Properties predicted by machine learning for known or invented materials (not calculations)

K₂(NO₂)(NO₃) (Pmn2₁, No. 31); ML-HSE06; predicted band-gap energy 4.43 eV
MgInON (Pca21), carriers: electrons; ML-HSE06 with spin-orbit coupling where it matters, over all directions; conduction-band effective mass 0.218 m₀
Si₂₉.₃Ge₄O₆₆.₇ glass; ML-r²SCAN (remark: a learned potential made the glass); static dielectric constant ε0 3.96
CaLa₂Se₄ (I4̄2d, No. 122); ML-r2SCAN+rVV10; mean κ_lat at 300 K with no phonon–isotope scattering (r2SCAN phonon BTE) 1.51 W/m-K